Formula	Space group	Functional	Result
Ge3Ag2Al7	R-3m	ML-r2SCAN	ρ_0λ along the best axis 11.2 ×10⁻¹⁶ Ω m²
Ba5Sn3F	I4/mcm	ML-r2SCAN	Pugh's ratio B/G 1.65
AlPd2Hf2	Immm	ML-r2SCAN	D(E_F) with spin-orbit interaction 0.72 per eV per atom
Pt11Zn4Al8Ca15	P6_3/mcm	ML-r2SCAN	width of the photon-energy range with hyperbolic dispersion 0.000 eV